ML estimates (not simulated directly).

Ag(001) on KMgF3(110) (cubic perovskite structure); ML-r²SCAN+rVV10 with HSE06 band edges; electron Schottky barrier 3.33 eV